| crystal | method | result |
|---|---|---|
| monolayer MoS2 on Sb(01-12) | ML-r²SCAN+rVV10 | rigid work of separation 0.4 J m-2 |
| Ir on H-terminated diamond(001) | ML-DFT (r2SCAN) | areal energy density of the interface 3.1 J m-2 |